Machine-learning estimates, not calculations

ML-HSE06 run on monoclinic HfO2, single C atom replacing O adjacent to substitutional Ag on the Hf site finished: complex binding energy for total charge 0 = 3.62 eV
surrogate HSE06 run on 3C-SiC, Ge-on-C substitution adjacent to one Ge atom in place of a host Si atom finished: defect-pair binding energy for Ge_C(0) + Ge_Si(0) → Ge_C–Ge_Si(0) = -0.13 eV